Machine-learning estimates, not calculations

When Fe on C's site next to interstitial H in C (Fd-3m) is calculated with surrogate HSE06 hybrid DFT (remark: shallow levels aren't counted), the trap level Et − Ev (+/0) is 1.99 eV.
We ran ML-HSE06 hybrid DFT on the Fᵢ–Ca_Si pair in α-quartz silicon(IV) oxide (P3₂21) and found that its E_bind for neutral defects (positive means attraction) is 1.97 eV.
We ran estimated HSE06 hybrid DFT on the Lu_Ga–Be_In pair in InGaZnO₄ (indium gallium zinc oxide) (P2/m) (modeled as an ordered alloy) and found that its E_bind for neutral defects (positive means attraction) is 0.46 eV.
When Mg on Ga's site next to interstitial Fe in wurtzite GaN (P63mc) is calculated with estimated HSE06 hybrid DFT, the E_bind for neutral defects (positive means attraction) is 3.39 eV.
When the v_Sn–C_O pair in rutile tin(IV) oxide is calculated with estimated HSE06 hybrid DFT (remark: shallow levels aren't counted), the trap level Et − Ev (3+/2+) is 1.38 eV.
When K migration by the vacancy mechanism in Ge (Fd-3m) (diamond-cubic, on Ge's site, paired with a vacancy of Ge, charge +1) is calculated with ML-estimated r2SCAN meta-GGA, the migration barrier is 2.22 eV.
When aluminum interstitial migration in zinc-blende gallium monoarsenide (q=-1) is calculated with estimated r2SCAN meta-GGA, the migration barrier is 1.08 eV.
We ran ML-predicted r2SCAN meta-GGA on zinc-vacancy-assisted migration of zinc-site titanium in zinc-blende ZnS (q=-1) and found that its migration barrier is 1.57 eV.
When the Naᵢ–P_O pair in hexagonal lanthanum sesquioxide (P3̄m1) is calculated with estimated HSE06 hybrid DFT, the E_bind for Fermi energy at the conduction band edge (positive means attraction) is 0.36 eV.
When Ni migration by the interstitial mechanism in GaSb (F-43m) (zinc-blende, charge +2) is calculated with ML-predicted r2SCAN meta-GGA, the migration barrier is 0.57 eV.
We ran ML-HSE06 hybrid DFT on interstitial Cu next to interstitial H in 2H-MoS2 (P63/mmc) and found that its E_bind for Fermi energy at the valence band edge (positive means attraction) is -0.27 eV.
We ran ML-predicted HSE06 hybrid DFT on the Coᵢ–Al_Hf pair in m-hafnium(IV) oxide and found that its E_bind for Al_Hf′ + Coᵢ••• -> (Al_Hf–Coᵢ)•• (positive means attraction) is 1.85 eV.
When the v_Ge–S_Ge pair in zinc-blende Si₀.₅Ge₀.₅ (modeled as an ordered alloy) is calculated with estimated HSE06 hybrid DFT (remark: shallow levels aren't counted), the donor ionization energy (+/0) is 0.94 eV.
When the Si_Sn–Mg_Sn pair in α-tin(II) oxide is calculated with ML-HSE06 hybrid DFT, the E_bind for neutral defects (positive means attraction) is 0.19 eV.
When the Mg_Ti–Li_Ti pair in rutile (titanium(IV) oxide) is calculated with ML-HSE06 hybrid DFT (remark: shallow levels aren't counted), the trap level Et − Ev (3-/5-) is 1.06 eV.
We ran ML-estimated HSE06 hybrid DFT on Li on Al's site next to interstitial O in α-Al2O3 (R-3c) and found that its E_bind for Fermi energy at the valence band edge (positive means attraction) is 1.14 eV.